## rhombohedral CdInPSe (R3m, no. 160), Sn_{In} defect
ML-DD-RSH-CAM results
remark: further charges may be stable
charge-state transition level (0/+) referenced to the VBM: 1.55 eV

## hexagonal HfGe (P63/mmc, no. 194)
ML-r2SCAN results
estimated band gap: 0.00 eV

## tetragonal K3Ba2Na3Pa2Sn2S12 (I-4, no. 82)
ML-r²SCAN+rVV10 results
conduction-band effective mass: 16.8 m_0

## trigonal CaSr2Te3 (P-3m1, no. 164)
ML-r²SCAN+rVV10 results
compression modulus: 38.2 GPa

## RhSn2/SiGe(001)
ML-r²SCAN with HSE06 band edges results
remark: this method failed a lab check
barrier height ΦBn: 0.79 eV

## P-421c Pd4S(100) on Pa-3 MgSe2(100)
ML-r²SCAN+rVV10 with HSE06 band edges results
remark: this method failed a lab check
barrier height ΦBn: 1.60 eV

## rhombohedral CaSc3Pd4 (R-3m, no. 166)
ML-r2SCAN results
estimated band gap: 0.00 eV

## orthorhombic CuCaO2 (Cmcm, no. 63)
ML-r²SCAN+rVV10 results
remark: without LO-TO splitting
highest Γ-point phonon frequency: 611 1/cm

## SrTiO3/LaAlxIn1−xO3 (x = 0.5) heterojunction, strained to SrTiO3 (001)
an ML model of a dielectric-dependent hybrid+SOC results
remark: this method failed a lab check
valence-band edge of SrTiO3 above that of LaAl0.5In0.5O3: 0.46 eV

## amorphous (TiO2)0.901(P2O5)0.099
ML-r²SCAN+rVV10 results
remark: a learned potential made the glass
mass density ρm: 3.54 g/cc

## amorphous Si0.46Al0.35Pb0.19O0.958N0.451
ML-r2SCAN results
remark: a learned potential made the glass
static dielectric constant ε0: 10.0

## AuCu/AlGaN2(0001)
ML-r²SCAN with HSE06 band edges results
remark: this method failed a lab check
barrier height ΦBn: 1.70 eV